Approximate values: calculated results with some random noise added.

Method: approximate r2SCAN; property: unrelaxed work of separation; structure: NbPt on amorphous SiO2 (remark: a learned potential made the glass); value: 1.1 J/m².
As for amorphous HfO2 with a largely disordered Be3Zr overlayer, with 4.5 O/nm² at the interface (remark: a learned potential made the glass), the unrelaxed work of separation with approximate r2SCAN comes out at 3.2 J/m².
Entry for monolayer GaS on W(110): approximate r2SCAN+rVV10 unrelaxed work of separation = about 1.43 J/m².
This section concerns the Mo(111)/1L HfS2 junction, whose unrelaxed work of separation in approximate r2SCAN+rVV10 is about 2.37 J/m².
In this work, the unrelaxed work of separation for amorphous Al2O3 with a crystalline Ru3Mo overlayer, with 2 O/nm² at the interface (remark: a learned potential made the glass) at the approximate r2SCAN level is about 2.25 J/m².
When the Ti(10-10)/1L SnSe junction (remark: the sheet didn't stay whole) is treated with approximate r2SCAN+rVV10, the unrelaxed work of separation is 2.41 J/m².
For the graphite/1L InSe junction, the approximate r2SCAN+rVV10 unrelaxed work of separation is 0.09 J/m².
Evaluating the unrelaxed work of separation for amorphous HfO2 with a PdSi overlayer (remark: a learned potential made the glass) with approximate r2SCAN gives 1.73 J/m².
With the approximate r2SCAN+rVV10 functional, the unrelaxed work of separation for the Au(111)/1L arsenene junction works out to 0.76 J/m².
The approximate r2SCAN functional places the unrelaxed work of separation for amorphous SiO2 with a Ti3W overlayer (remark: a learned potential made the glass) at about 2.8 J/m².
The approximate r2SCAN result for the unrelaxed work of separation of crystalline V3WN4 on amorphous HfO2 with 2 O/nm² between them (remark: a learned potential made the glass) is about 2.64 J/m².
In the approximate r2SCAN description of amorphous HfO2 with a crystalline Ta overlayer, with 2 O/nm² at the interface (remark: a learned potential made the glass), the unrelaxed work of separation is 3.2 J/m².
For the Cu(100)/1L antimonene junction, the unrelaxed work of separation at the approximate r2SCAN+rVV10 level of theory is about 1.4 J/m².
When Al3Co on amorphous HfO2 (remark: a learned potential made the glass) is treated with approximate r2SCAN, the unrelaxed work of separation is about 2.45 J/m².
[approximate r2SCAN] The unrelaxed work of separation for amorphous HfSiO4 with an Ag overlayer (remark: a learned potential made the glass) is about 0.23 J/m².
Going by approximate r2SCAN, the unrelaxed work of separation for crystalline Rh on amorphous HfSiO4 (remark: a learned potential made the glass) should be about 0.95 J/m².
Approximate r2SCAN puts the unrelaxed work of separation for amorphous HfO2 with a crystalline IrMo overlayer, with 4.5 O/nm² at the interface (remark: a learned potential made the glass) at 2.3 J/m².
In the case of CdHf on amorphous HfSiO4 (remark: a learned potential made the glass), the unrelaxed work of separation from approximate r2SCAN is about 1.1 J/m².
